{"formula": "a-Te-As-Si-Ge (37 at.% As, 15 at.% Si and 10 at.% Ge, balance Te)", "xc": "ML-r2SCAN+rVV10", "remark": "a learned potential made the glass", "formation energy [eV/atom]": 0.06}
{"formula": "a-Se-Zn-Sb (19 at.% Zn and 6 at.% Sb, balance Se)", "xc": "ML-r2SCAN+rVV10", "remark": "a learned potential made the glass", "formation energy [eV/atom]": -0.19}
{"formula": "a-(Nb0.57Ta0.43)2O5", "xc": "ML-r2SCAN+rVV10", "remark": "a learned potential made the glass", "formation energy [eV/atom]": -2.91}
{"formula": "Ni-Ti-Zr-Nb amorphous alloy (16 at.% Ti, 15 at.% Zr and 7 at.% Nb, balance Ni)", "xc": "ML-DFT (r2SCAN)", "remark": "a learned potential made the glass", "formation energy [eV/atom]": -0.27}